Estimates, from a fitted model

# ML-estimated average volume per atom [Å³]; ML-estimated formation enthalpy per atom [eV/atom]; ML-estimated hardness [GPa]; ML-estimated Debye temperature [kelvin]; ML-estimated volume modulus [GPa]
La3Si 30.6, -0.49, 1.65, 190, 42
FeH$_{6}$C$_{2}$S$_{2}$O$_{6}$ 10.99, -0.96, 1.63, 340, 26
NdMoH3C5NO8 12.49, -1.27, 3.35, 300, 34
SmCeBr$_{4}$ (samarium cerium bromide) 31.7, -2.10, 1.26, 160, 24
Cd$_{4}$CrN$_{4}$O 14.48, -0.26, 5.00, 310, 110
Cd$_{2}$K$_{4}$Si$_{3}$O$_{10}$ 14.96, -2.49, 4.49, 380, 65
Hf$_{3}$NiO (hafnium nickel oxide) 15.57, -1.38, 9.2, 280, 170
PbAlCrSe$_{4}$ (lead aluminum chromium selenide) 24.8, -0.78, 2.00, 200, 37
intermetallic Ba$_{2}$CdPt$_{2}$ 27.2, -0.69, 2.27, 170, 56
La4Al2O9 (space group P21/c) 15.67, -3.71, 6.7, 420, 110
Nd2CuTe1.9W0.1S2O14 13.94, -2.07, 4.28, 330, 54
YbGe$_{3}$ (ytterbium germanide) 19.58, -0.45, 2.89, 290, 75
Nb$_{9}$PdC$_{7}$ (niobium palladium carbide) (space group P$\bar{6}$, #174) 12.33, -0.61, 14.7, 510, 260
Na$_{10}$V$_{2}$Si$_{4}$Ag$_{2}$NO$_{7}$ 16.38, -1.36, 3.47, 370, 50
AgCa$_{3}$Cs$_{2}$SbS$_{7}$ 27.7, -1.45, 1.90, 230, 35
Na$_{2}$TiAg$_{2}$Se$_{4}$ (sodium titanium silver selenide) 24.6, -0.87, 1.65, 170, 28